Estimates, from a fitted model

compound | ML-estimated thermal conductivity [W/(cm K)]
MnSe<sub>3</sub> | 0.0182
Ba<sub>2</sub>Ti<sub>7</sub>O<sub>16</sub> | 0.0181
Ge<sub>7.2</sub>Si<sub>0.8</sub>S<sub>8.1</sub> | 0.0141
BaBe2As2 | 0.0421
HoSbPd | 0.0268
GaSbSn<sub>3</sub>Te<sub>6</sub> | 0.0055
Li<sub>3</sub>YCo<sub>2</sub>Se<sub>6</sub> | 0.0126
Gd<sub>2</sub>Sr<sub>2</sub>Te<sub>3</sub>O<sub>2</sub> | 0.0133
Fe<sub>2</sub>Si<sub>2</sub>O<sub>7</sub> | 0.075
Cu<sub>3</sub>NbS<sub>3.63</sub>Se<sub>0.37</sub> | 0.0301
Ba5Ni3O8 | 0.0181
Na<sub>3</sub>Nd<sub>14</sub>Ta<sub>6</sub>O<sub>36</sub> | 0.0147
Cs<sub>6</sub>AgSb<sub>3</sub>Se<sub>8</sub> | 0.00335
Cu0.75Li0.2Fe0.2In0.8Te2 | 0.0181
TlAs<sub>3</sub>SnS<sub>6</sub> | 0.0084
Hf<sub>3</sub>MnAs | 0.073